Machine-learning estimates, not calculations

{"compound": "4H-carborundum", "system": "C-vacancy-assisted migration of C-site Hf, 1+ charge state", "method": "estimated hybrid DFT (HSE06)", "migration barrier [eV]": 5.56}
{"compound": "tetragonal zirconium(IV) oxide", "system": "migration of the Co interstitial, neutral charge state", "method": "ML-predicted DFT (r2SCAN)", "migration barrier [eV]": 1.44}